Source of all values: a machine-learned model estimating the named method's output, not calculations or measurements. Some random noise has been added.

If ML-HSE06 is used for As occupying one Ga site directly beside the Al_Zn substitutional defect in crystalline InGaZnO4, with Ga and Zn ordered in rows, the resulting complex binding energy (sum of the two neutral formation energies minus that of the neutral pair) is about 0.8 eV.
Here the pair binding strength (energy by which the neutral pair lies below its separate neutral constituents) for one Ga atom in place of a host Al atom with interstitial Au as its nearest neighbour in zinc-blende AlAs is given by ML-HSE06 as about 0.04 eV.
Checked the ML-r2SCAN minimum segregation energy (interface minus semiconductor interior, at the most favourable site) for substitutional P on the Si site at the buried interface of NiAs2-covered Si(001) (remark: an idealized interface) and got -0.44 eV.
This section concerns Ca on the In sublattice with the V_As defect as its nearest neighbour in InGaAs2 (P-4m2), whose binding energy (energy released when two neutral defects form a neutral pair) in ML-HSE06 is 1.30 eV.
The ML-HSE06 value of the total binding energy for a vacancy whose nearest neighbours include three Ga in Si (remark: all defects neutral) is 4.1 eV.
This section concerns Pt(111)/wurtzite-type ZnO(11-20) with an amount of O equivalent to 0.62 ML between film and substrate (remark: not checked against measurements), whose work of adhesion (energy per area to part the interface into relaxed surfaces, leaving the impurity where the energy is lower) in ML-r2SCAN is 0.5 J/m2.
This section concerns the first-neighbour pair formed by Mo at a site normally held by C and the Mn_C substitutional defect in C, whose neutral-pair binding energy (positive when the pair is more stable than its separate neutral parts) in ML-HSE06 is 2.1 eV.
The ML-r2SCAN data give the energy of segregation (dopant at the optimal interface site minus dopant in the semiconductor) for interstitial Au at an interface site in the YSe/SiGe(001) stack (remark: an idealized interface) as -2.3 eV.
Question: For Zn at an interstitial site at the interface of Si(001) with an overlayer of Cu3Se2 (remark: an idealized interface), what is the segregation energy (final minus initial energy as the dopant leaves the semiconductor interior for the best interface site) in ML-r2SCAN? Answer: -2.1 eV.
The binding energy (neutral pair relative to its separate neutral parts, positive if bound) that ML-HSE06 assigns to a complex of an extra Ni atom between lattice sites and substitutional Se on the Ge site at nearest-neighbour separation in Ge is 0.71 eV.
We consider a layer of Nb(110) on a substrate of Ta2C(01-11) (anti-CdI2 structure) with 1 ML of Mn sandwiched between them (remark: this method has passed no lab check, and failed one on pairs that react), for which the ML-r2SCAN+rVV10 impurity-modified work of separation is 5.3 J/m2.
The value we adopt for the ML-r2SCAN minimum segregation energy (interface minus semiconductor interior, at the most favourable site) of an extra Fe atom between lattice sites sitting between the In film and the Ge(110) surface (remark: an idealized interface) is -1.5 eV.
The ML-r2SCAN value of the relaxed work of adhesion for Ag(111) on LaAlO3(10-14) (rhombohedral perovskite structure) with N at 2.5 atoms per nm² where the two meet (remark: not checked against measurements) is 1.0 J/m2.
